Estimates, from a fitted model

# ML-estimated lattice constant c [Å]; ML-estimated volume per atom [Å³]; ML-estimated thermal conductivity [W/(cm K)]; ML-estimated formation enthalpy per atom [eV/atom]; ML-estimated volume modulus [gigapascals]
K6HgSe4 [P6_3mc]: 7.97, 33.2, 0.0090, -1.18, 21.0
K2Zn3SnSb4 [P-3m1]: 10.77, 29.4, 0.0130, -0.31, 33.2
Ca0.86Cd0.14CO3 [R-3c]: 14.92, 11.90, 0.0239, -2.37, 78
Tl4Mo21Se25 [R-3c]: 13.14, 22.0, 0.0123, -0.53, 39.4
Ca2CoO2Br2 [I4/mmm]: 16.92, 18.41, 0.0312, -2.36, 46.5
Ir4Lu5Ge10 [P4/mbm]: 5.35, 18.18, 0.071, -0.75, 133
CePt3 [R-3m]: 13.07, 17.90, 0.0445, -0.93, 167
YCo4.74Fe0.26 [P6/mmm]: 4.414, 14.01, 0.178, -0.17, 132
P6PbC8 [P31m]: 6.89, 16.48, 0.084, 0.36, 32.8
NiH4VNO4 [P6_3]: 7.45, 9.39, 0.0217, -1.23, 49.9
RbAlSe2 [R-3m]: 10.10, 31.0, 0.0119, -1.36, 17.9
NaGdTiO4 [P4/nmm]: 14.02, 12.71, 0.0198, -3.25, 113
Nd0.5Mn1.5InSi2 [P4/mbm]: 7.04, 16.82, 0.059, -0.40, 96
YCuMgP2 [P-3m1]: 7.03, 18.91, 0.0327, -1.04, 75
Ba3Si2 [P4/mbm]: 12.12, 36.1, 0.0091, -0.46, 28.1
Gd2CdGe2 [P4/mbm]: 4.280, 22.8, 0.091, -0.76, 77
Mn0.696V0.174Fe0.0967Ga0.3333 [P6_3/mmc]: 6.37, 13.26, 0.095, -0.27, 120
O0.7Te0.3 [P3_121]: 9.87, 14.23, 0.0260, -1.06, 45.9
SrSi2Rh2 [I4/mmm]: 10.17, 17.61, 0.329, -0.93, 92
Gd3Hf29B10Si4 [P4/nmm]: 5.38, 18.14, 0.110, -0.55, 135
Rb3P3Ge2O13 [P-62m]: 7.86, 13.80, 0.0216, -2.44, 73
In2Bi(AsO4)3 [P6_3/m]: 10.26, 13.56, 0.0266, -1.58, 78
MgScO [P-3m1]: 7.80, 13.80, 0.222, -2.29, 110
Cu3TeIO3 [R3m]: 12.83, 17.17, 0.0094, -0.68, 48.7
PrCo9Ge4 [I4/mcm]: 9.47, 13.24, 0.054, -0.31, 152
SiTePd3 [P-42_1m]: 6.05, 16.89, 0.126, -0.53, 115
Dy0.04Sc0.96In2 [I41/amd]: 8.57, 22.6, 0.188, -0.50, 70
SmOs2 [P63/mmc]: 9.06, 18.29, 0.097, -0.21, 202
Ag0.3Tl0.7AlTe2 [I-42d]: 8.64, 31.0, 0.00456, -0.48, 25.0
Ba10Mg2Sn9 [P4_2/mnm]: 12.90, 37.9, 0.0076, -0.71, 30.2
La2.97Dy0.03Fe0.1Al1.6S7 [P6_3]: 8.27, 23.5, 0.0139, -2.10, 64
Gd3Al12Rh4 [P63/mmc]: 7.97, 16.96, 0.106, -0.80, 116